La2Rh4Pd3Si in P-4m2 by ML-r2SCAN meta-GGA => lowest unscreened intraband plasma energy over electric-field directions 2.25 eV
Sc6RuPd5 in I4/m by ML-r2SCAN meta-GGA => lowest unscreened intraband plasma energy over electric-field directions 4.99 eV